crystal	method	density [g/cm³]
amorphous As68Sr25Y7 oxide	an ML model of a learned potential	4.01
amorphous Al50Mg43Si7 oxide	an ML model of a learned potential	2.83
amorphous tin-arsenic-selenium (21 at.% Sn, 28 at.% As and 51 at.% Se)	an ML model of a learned potential	4.82
a-Al-La-Ta-Si-O (cation ratio Al:La:Ta:Si = 50:24:16:10)	an ML model of a learned potential	4.84